# Estimates from a network trained on simulations

With ML-HSE06, we obtain for N on P's site in Be2Ge2AsP3 (C2) (remark: further charges may be stable) an acceptor level (-/0) above Ev of 1.53 eV.